# Surrogate-model predictions for possibly hypothetical materials

Mg2MnWN4 (space group P3m1) | ML-r2SCAN | bare plasma frequency ωpl 1.06 eV
lanthanum rhodium tantalum silicide La2RhTa3Si4 (space group P-4m2, #115) | ML-r2SCAN | bare plasma frequency ωpl 2.69 eV
lanthanum zinc telluride La5Zn2Te (space group I4/mcm, #140) | ML-r2SCAN | bare plasma frequency ωpl 1.96 eV
Sr3ZrIn4 intermetallic (space group Pmma, #51) | ML-r2SCAN | bare plasma frequency ωpl 2.93 eV
platinum telluride Pt5Te2 (space group I4/mmm, #139) | ML-r2SCAN | bare plasma frequency ωpl 4.38 eV
zirconium cobalt arsenide Zr3Co4As4 (space group Pm, #6) | ML-r2SCAN | bare plasma frequency ωpl 1.07 eV
chromium nickel boride Cr3NiB3 (space group Cmcm, #63) | ML-r2SCAN | bare plasma frequency ωpl 1.97 eV
SrCuIn5 (space group I4/mmm) | ML-r2SCAN, from the Fermi surface | average plasma frequency ωp 5.79 eV
LiCaAg2SnBi (space group P-6, #174) | ML-r2SCAN | bare plasma frequency ωpl 2.79 eV
barium copper lead antimonide Ba2Cu4Pb3Sb (space group I-43m, #217) | ML-r2SCAN | bare plasma frequency ωpl 3.53 eV
yttrium platinum copper germanide Y2PtCu3Ge4 (space group Pbcn, #60) | ML-r2SCAN | bare plasma frequency ωpl 4.17 eV
NaHg5Ge4Pd3W6 (space group R3m, #160) | ML-r2SCAN | bare plasma frequency ωpl 2.80 eV
Ba3Sr3In2Ga intermetallic (space group P-62m, #189) | ML-r2SCAN | bare plasma frequency ωpl 1.75 eV
Y2Zn2Ni3Ag2Pd3 (space group P-31m) | ML-r2SCAN | bare plasma frequency ωpl 3.95 eV
HfZrFeCo intermetallic (space group F-43m, #216) | ML-r2SCAN | bare plasma frequency ωpl 4.43 eV
Sr4RuAg3 intermetallic (space group Pmm2, #25) | ML-r2SCAN | bare plasma frequency ωpl 2.77 eV
lanthanum platinum copper arsenide La2Pt4CuAs3 (space group P-4m2, #115) | ML-r2SCAN | bare plasma frequency ωpl 3.51 eV
lithium magnesium platinum germanide LiMgPtGe (space group Cmcm, #63) | ML-r2SCAN | bare plasma frequency ωpl 5.29 eV
LaFeN (space group P4/nmm) | ML-r2SCAN | bare plasma frequency ωpl 2.23 eV
vanadium sulfide V5S6 (space group C2/m, #12) | ML-r2SCAN | bare plasma frequency ωpl 0.72 eV
yttrium aluminum germanide Y2Al2Ge (space group Cmcm, #63) | ML-r2SCAN | bare plasma frequency ωpl 3.17 eV
calcium tin fluoride Ca10Sn6F (space group I-42m, #121) | ML-r2SCAN | bare plasma frequency ωpl 1.31 eV
SrIn4 intermetallic (space group C2/m, #12) | ML-r2SCAN | bare plasma frequency ωpl 3.60 eV
Y3ScGeB (space group P-1) | ML-r2SCAN | bare plasma frequency ωpl 1.63 eV